These calculated values have been blurred a little, so none is exact.

The value we adopt for the approximate r²SCAN+rVV10 reversible work per unit area to separate the interface into two free surfaces of Rh(111) bonded to AlN(11−20) (remark: this method failed its lab check) is about 2.52 J/m².
The approximate HSE06 + SOC value of the band offset CBM(CdS) − CBM(In0.4375Ga0.5625As) for the InGaAs (In content 43.75%)/CdS heterojunction grown on InP(110) (remark: this method failed a lab check: barrier for electrons) is about 0.01 eV.
For a B_N-N_B pair in h-BN (P63/mmc), the binding energy Eb for neutral defects (energy cost of separating the pair) at the approximate HSE06 level of theory is 7.33 eV.
This section concerns a C_Ge-V_Ge pair in Ge, whose binding energy Eb for C_Ge× + V_Ge′ -> (C_Ge-V_Ge)′ (energy cost of separating the pair) in approximate HSE06 is about 0.5 eV.
